Surrogate-model predictions

Calculations on YCu₅(0001)/AuSn(0001) with estimated r2SCAN+rVV10 yield a work of separation per unit area of 2.78 J m⁻².

Calculations on Ti₃AlN(110)/Co₂FeAl(110) with estimated r2SCAN+rVV10 yield a work of separation per unit area of 4.6 J m⁻².

Calculations on Ti₂AlN(0001)/SrH₂(001) with estimated r2SCAN+rVV10 (remark: this method failed a lab check: work of separation) yield a work of separation per unit area of 1.73 J m⁻².

With estimated r2SCAN+rVV10, we obtain for Cmcm LaRh(001) on P42/mmc PtS(110) (remark: this method failed a lab check: work of separation) a work of separation per unit area of 2.94 J m⁻².